# Values estimated by a neural network for possibly hypothetical materials (not first-principles results)

LiSc2S3 in C2/m, No. 12, (1 0 -1) slab | ML-r2SCAN | work function: 3.09 eV
BiGe4S5 in Immm, No. 71, (0 1 3) slab | ML-r2SCAN+rVV10 | work function: 4.45 eV
Pd5Cu2Sn in Pbam, No. 55, (2 0 1) slab | ML-r2SCAN | work function: 4.80 eV
hexagonal yttrium disilicide, (10-11) slab | ML-r2SCAN | work function: 4.06 eV
Pa2GaC2 in I4/mmm, No. 139, (1 0 4) slab | ML-r2SCAN | work function: 2.89 eV
Ca4Cu5Ag in C2/m, No. 12, (4 0 -1) slab | ML-r2SCAN | work function: 2.90 eV
SrLa6Te8 in Fm-3m, No. 225, (1 0 0) slab | ML-r2SCAN+rVV10 | work function: 2.93 eV
Ir2Sb9 in P21/c, (11-2) surface | ML-r2SCAN | work function: 4.66 eV